Compound; Theory; Remark; Valence offset (film less substrate) [eV]
tetragonal Ba₂CaWO₆(112) on cubic MgSe₂(110), coincidence cell 2; ML-r2SCAN+rVV10 with HSE06 band edges; -; -2.1
cubic SrTe(100) on hexagonal InGaO₃(0001); ML-r2SCAN+rVV10 with HSE06 band edges; -; 3.0
Pnma Sb2S3(100) on P63mc MgTe(11-20), fit 2; ML-r2SCAN+rVV10 with HSE06 band edges; -; -0.3
P21/c Ca3WO6(10-1) on Cmce KO(111); ML-r2SCAN+rVV10 with HSE06 band edges; -; -2.0
cubic LiF(100) on cubic ZnTe(110); ML-r2SCAN+rVV10 with HSE06 band edges; -; -4.3
hexagonal MoSe₂(0001) on orthorhombic NdBO₃(011); ML-r2SCAN+rVV10 with HSE06 band edges; 4f levels left out; 0.7
R-3m NaScO2(10-14) on P4/nmm NdOCl(001); ML-r2SCAN+rVV10 with HSE06 band edges; 4f levels left out; 1.8
tetragonal La₂O₂Te(101) on rhombohedral NaInSe₂(011̄2); ML-r2SCAN+rVV10 with HSE06 band edges; -; 1.7
R-3m KDyS2(10-11) on P42/mnm SnO2(101); ML-r2SCAN+rVV10 with HSE06 band edges; 4f levels left out; 2.0
tetragonal CaO₂(001) on cubic Bi₄Si₃O₁₂(110); ML-r2SCAN+rVV10 with HSE06 band edges; -; 0.6
SiO₂(110) [I4̄2d] on hexagonal MoTe₂(0001); ML-r2SCAN+rVV10 with HSE06 band edges; -; -4.2
tetragonal Ba₂ZnN₂(101) on orthorhombic YScO₃(001); ML-r2SCAN+rVV10 with HSE06 band edges; -; 2.4
trigonal La₂O₃(011̄1) on monoclinic AlNbO₄(001); ML-r2SCAN+rVV10 with HSE06 band edges; -; 1.0
cubic SiC₂N₄(100) on tetragonal AgGaSe₂(101); ML-r2SCAN+rVV10 with HSE06 band edges; -; -1.6
Fm-3m Ba2MgWO6(111) on I4/mmm RbAgO(100); ML-r2SCAN+rVV10 with HSE06 band edges; -; -0.4
Pnma AlO2H(100) on R-3m Bi2Te2S(0001), fit 2; ML-r2SCAN+rVV10 with HSE06 band edges; -; -2.7
I4/mmm Ba2ZrO4(001) on P42/nmc HfO2(001); ML-r2SCAN+rVV10 with HSE06 band edges; -; 2.0
orthorhombic CsCuO(110) on tetragonal MgF₂(100); ML-r2SCAN+rVV10 with HSE06 band edges; -; 7.0
Pnma BaI2(100) on Cm InGa3N4(010) [wurtzite (11-20)]; ML-r2SCAN+rVV10 with HSE06 band edges; -; -0.6
P21/c HfO2(11-1) on F-43m AlSb(111)A, fit 3; ML-r2SCAN+rVV10 with HSE06 band edges; -; -4.1
F-43m LiZnP(110) on P4/nmm BaHCl(001); ML-r2SCAN+rVV10 with HSE06 band edges; -; 2.3
cubic HfO₂(111) on tetragonal SnO₂(100); ML-r2SCAN+rVV10 with HSE06 band edges; -; 0.5
P-3m1 Mg3Sb2(10-11) on Ia-3 Y2O3(110); ML-r2SCAN+rVV10 with HSE06 band edges; -; 3.9
P-4m2 CdZnTe2(001) [zincblende (100)] on P-4m2 Ga2AsP(100) [zincblende (110)]; ML-r2SCAN+rVV10 with HSE06 band edges; -; 0.1
cubic GaP(110) on tetragonal CaMoO₄(001), coincidence cell 3; ML-r2SCAN+rVV10 with HSE06 band edges; -; 3.5
SiO₂(001) [P4₁2₁2] on rhombohedral RbLuS₂(0001); ML-r2SCAN+rVV10 with HSE06 band edges; -; -4.6
orthorhombic SrSnO₃(001) on hexagonal MoSe₂(0001); ML-r2SCAN+rVV10 with HSE06 band edges; -; -2.1
cubic KHgF₃(110) on cubic GeTe(100); ML-r2SCAN+rVV10 with HSE06 band edges; -; -2.3
orthorhombic GeF₂(011) on orthorhombic K₂PtS₂(011); ML-r2SCAN+rVV10 with HSE06 band edges; -; -2.3
P2/c ZnWO4(010) on Fm-3m PbS(100), fit 3; ML-r2SCAN+rVV10 with HSE06 band edges; -; -3.3
cubic MgAl₂O₄(100) on orthorhombic YAlO₃(001); ML-r2SCAN+rVV10 with HSE06 band edges; -; -0.5
orthorhombic K₂S₃(110) on rhombohedral Sb₂TeSe₂(0001); ML-r2SCAN+rVV10 with HSE06 band edges; -; 0.1